Surrogate-model predictions

estimated HSE06 predicts that Zr on the Hf sublattice directly beside an interstitial Cr atom in polar orthorhombic HfO2 (remark: shallow levels aren't counted) has a transition level above valence band (+2/+1) of 3.01 eV.
ML-estimated HSE06 predicts that Te substituting for C immediately neighbouring S on the C sublattice in 4H-SiC (remark: shallow levels aren't counted) has a +1/0 level relative to the VBM of 2.7 eV.
surrogate HSE06 gives an extra, interstitial Na atom beside a Sc atom occupying an Al site in alpha-Al2O3 [R-3c] (remark: shallow levels aren't counted) a +2/+1 charge-state transition energy above the VBM of 0 eV.
ML-HSE06 gives the Cu_i defect as a nearest neighbour of the Cu interstitial in alpha-quartz SiO2 (remark: shallow levels aren't counted) a transition level above valence band (0/-2) of 7.12 eV.
surrogate HSE06 gives an extra Fe atom between lattice sites adjacent to Sr substituting for Zr in monoclinic ZrO2 [P21/c] (remark: shallow levels aren't counted) a +3/+1 ionization level above the VBM of 0.61 eV.
ML-HSE06 predicts that a single C atom replacing O with one Ti atom in place of a host La atom as its nearest neighbour in rhombohedral LaAlO3 (remark: shallow levels aren't counted) has a ε(+1/0) − E_V of 2.93 eV.
ML-predicted HSE06 predicts that a vacancy of Be next to interstitial N in bromellite (BeO) (remark: shallow levels aren't counted) has a (-1/-2) level measured from the valence band maximum of 5.42 eV.
ML-estimated HSE06 gives Si occupying one Sn site adjacent to In substituting for Sn in rutile SnO2 (remark: shallow levels aren't counted) a +1/0 charge-state transition energy above the VBM of 0.4 eV.